Machine-learning estimates, not calculations

Crystal & Symmetry & System & Theory & Remark & Result \\
\hline
sapphire (Al2O3) & - & nearest-neighbour pair of Te at a site normally held by O and interstitial C & ML-HSE06 & - & binding energy (positive if they attract) (Fermi level at the conduction band's bottom) 0.73 eV \\
HfO2 & Pca21 & complex of P at a site normally held by O and the Ti-on-Hf substitution at nearest-neighbour separation & estimated HSE06 & shallow levels aren't counted & transition level for +1/-1 relative to the VBM 2.73 eV \\
beta-Ga2O3 & - & Be substituting for Ga with Mo on the Ga sublattice as its nearest neighbour & surrogate HSE06 & shallow levels aren't counted & energy of the 0/-1 transition above the valence band top 3.6 eV \\
4H-SiC & P63mc & nearest-neighbor pair of a cobalt atom at an interstitial site and antimony replacing a carbon atom & ML-estimated HSE06 & - & binding energy (positive if they attract) (Fermi level at the conduction band's bottom) 0.79 eV \\
monoclinic ZrO2 & - & P substituting for O next to one Ti atom in place of a host Zr atom & ML-predicted HSE06 & - & neutral binding energy 0.72 eV \\
bixbyite In2O3 & - & Cd on In's site next to Ge on In's site & ML-HSE06 & shallow levels aren't counted & ε(+1/0) referenced to the valence band edge 0.51 eV \\
HfSiO4 & - & +1 state of P on O moving with a neighbouring V_O, zircon-type & ML-estimated r2SCAN & - & migration barrier 2.61 eV \\
Sc2O3 & Ia-3 & Re migration by the vacancy mechanism, bixbyite, on Sc's site, paired with a vacancy of Sc, charge -4 & surrogate HSE06 & - & long-range migration barrier 2.89 eV \\
InGaZnO4 & P2/m & V_In defect immediately neighbouring one Zr atom in place of a host Zn atom, an ordered alloy & estimated HSE06 & - & fixed-charge binding energy (q = +2) 0.28 eV \\
wurtzite GaN & - & nearest-neighbour pair of one O atom in place of a host N atom and an interstitial C atom & ML-predicted HSE06 & - & complex binding energy, O_N(+1) + C_i(+1) → O_N–C_i(+2) -0.58 eV \\
rutile TiO2 & - & Fe_Ti-Cl_i complex & ML-predicted HSE06 & shallow levels aren't counted & energy of the +1/0 transition above the valence band top 0.92 eV \\
α-quartz SiO2 & - & diffusing Ga interstitials with charge +3 & estimated HSE06 & - & energy barrier for diffusion (excluding formation) 0.2 eV \\